Calculated results with some random noise added

formula & case & functional & migration energy along [0 0 1] [eV] \\
\hline
β-Si3N4 & Mn hopping between interstitial positions, doubly positive, unpaired electrons: 5 & approximate r2SCAN & 0.12 \\